Output of a DFT surrogate (not first-principles results)

At the ML-DFT-r2SCAN level, TlScS$_2$ (R$\bar{3}$m) shows a clamped-ion dielectric permittivity ε(∞) of 7.9.

According to ML-r2SCAN and r2SCAN+rVV10, Cs3PdH5 (P4/mbm) has a clamped-ion dielectric permittivity ε(∞) of 3.2.

At the ML-r2SCAN+U and HSE06 level, KCoO$_2$ (Pbca) shows a clamped-ion dielectric permittivity ε(∞) of 3.8.

At the ML-HSE06, on the structure from r2SCAN level, ZnAlTaO$_5$ (Cc) shows a clamped-ion dielectric permittivity ε(∞) of 3.7.

At the ML-r2SCAN and r2SCAN+rVV10 level, SmSeCl (P4/nmm) shows a clamped-ion dielectric permittivity ε(∞) of 6.6.

According to ML-DFT-HSE06, cesium nickel bromide (CsNiBr$_3$) (Pbcn) has a clamped-ion dielectric permittivity ε(∞) of 3.4.

According to ML-DFT-r2SCAN, CaPuV$_2$O$_8$ (I$\bar{4}$m2) has an electronic part of the relative permittivity at the r²SCAN level of 4.7.

At the ML-DFT-HSE06 level, tellurium trioxide (TeO$_3$) (P6$_3$mc) shows a clamped-ion dielectric permittivity ε(∞) of 3.8.

According to ML-DFT-HSE06, Rb$_6$V$_{10}$Te$_{21}$O$_7$ (C2/m) has a clamped-ion dielectric permittivity ε(∞) of 8.0.

At the ML-DFT-HSE06 level, Fe$_3$O$_2$F$_5$ (P2$_1$) shows a clamped-ion dielectric permittivity ε(∞) of 3.4.

According to ML-DFT-HSE06, Ac$_3$Ga$_5$GeO$_{14}$ (P321) has a clamped-ion dielectric permittivity ε(∞) of 3.5.

At the ML-DFT-HSE06 level, KTaSe$_2$ (P6$_3$/mmc) shows a clamped-ion dielectric permittivity ε(∞) of 10.

At the ML-DFT-r2SCAN level, Bi$_7$ScGe$_8$Te$_{20}$ (P3m1) shows an electronic part of the relative permittivity at the r²SCAN level of 26.

At the ML-DFT-HSE06 level, BaZrB$_4$O$_{16}$ (C2/c) shows a clamped-ion dielectric permittivity ε(∞) of 2.6.

At the ML-DFT-r2SCAN level, AcZrSbO$_6$ (P$\bar{3}$1c) shows an electronic part of the relative permittivity at the r²SCAN level of 3.7.

At the ML-DFT-HSE06 level, Ba$_4$Cu$_2$GeH$_2$CO$_4$ (P$\bar{1}$) shows a clamped-ion dielectric permittivity ε(∞) of 4.6.

At the ML-DFT-r2SCAN level, cadmium carbonate (CdCO$_3$) (R$\bar{3}$c) shows an electronic part of the relative permittivity at the r²SCAN level of 3.1.

At the ML-DFT-HSE06 level, CsNb$_3$O$_8$ (Ibam) shows a clamped-ion dielectric permittivity ε(∞) of 4.1.

At the ML-DFT-HSE06 level, PaTiBi2PO10 (Cm) shows a clamped-ion dielectric permittivity ε(∞) of 4.7.

At the ML-DFT-HSE06 level, barium hexafluorohafnate (BaHfF$_6$) (Cmme) shows a clamped-ion dielectric permittivity ε(∞) of 2.3.

According to ML-DFT-r2SCAN, CaInGeH (P3m1) has an electronic part of the relative permittivity at the r²SCAN level of 14.

According to ML-DFT-r2SCAN, Li$_2$Te$_2$O$_7$ (Pnma) has an electronic part of the relative permittivity at the r²SCAN level of 3.8.

At the ML-DFT-HSE06 level, La$_3$Ga$_5$SnO$_{14}$ (P321) shows a clamped-ion dielectric permittivity ε(∞) of 3.6.

According to ML-r2SCANh, Li$_4$Y$_3$SbSe$_8$ (R$\bar{3}$m) has a clamped-ion dielectric permittivity ε(∞) of 6.9.

At the ML-DFT-HSE06 level, BiAsS$_3$ (Pnma) shows a clamped-ion dielectric permittivity ε(∞) of 11.

At the ML-r2SCAN and r2SCAN+rVV10 level, KNaLi8H8N6 (P63/m) shows a clamped-ion dielectric permittivity ε(∞) of 3.0.

At the ML-DFT-HSE06 level, BaCaTeS (P-1) shows a clamped-ion dielectric permittivity ε(∞) of 5.0.

According to ML-DFT-r2SCAN, Ra$_3$Y$_4$O$_9$ (R$\bar{3}$) has an electronic part of the relative permittivity at the r²SCAN level of 4.0.

At the ML-DFT-HSE06 level, SbAs$_3$Te$_6$ (P2$_1$/m) shows a clamped-ion dielectric permittivity ε(∞) of 22.

According to ML-r2SCAN+U, CdV2O6 (C2/m) has a clamped-ion dielectric permittivity ε(∞) of 5.1.

According to ML-DFT-r2SCAN, Cd$_2$ZnGaGe$_2$As$_5$S (P1) has an electronic part of the relative permittivity at the r²SCAN level of 12.

At the ML-DFT-r2SCAN level, CaPd(TiO3)2 (R-3) shows a clamped-ion dielectric permittivity ε(∞) of 6.0.